These calculated values have been blurred a little, so none is exact

Crystal, Space group, System, Method, Remark, Result
diamond cubic Si, Fd-3m, S_Si–F_i center, approximate HSE06, -, "E_bind (EF = Ev + Eg/2, isolated defects minus complex) 1.64 eV"
monoclinic HfO2, P2_1/c, Mg_Hf–Mg_Hf center, approximate HSE06, -, "E_bind (Mg_Hf (q = -2) + Mg_Hf (q = 0) → (Mg_Hf–Mg_Hf) (q = -2), isolated defects minus complex) 0.5 eV"
alpha-quartz SiO2, -, Sn_Si–Zr_Si center, approximate HSE06, -, "E_bind (Sn_Si (q = 0) + Zr_Si (q = 0) + h⁺ → (Sn_Si–Zr_Si) (q = +1), isolated defects minus complex) 0.18 eV"
α-Al2O3, R-3c, La on Al's site next to interstitial H, approximate HSE06, -, "E_bind (La_Al (q = 0) + H_i (q = +1) → (La_Al–H_i) (q = +1), isolated defects minus complex) 0.93 eV"
wurtzite GaN, P63mc, In on Ga's site next to interstitial F, approximate HSE06, In_Ga–F_i can rearrange into a lower defect; F_i can rearrange into a lower defect, "E_bind (n-type limit, EF = Ec, isolated defects minus complex) 0.4 eV"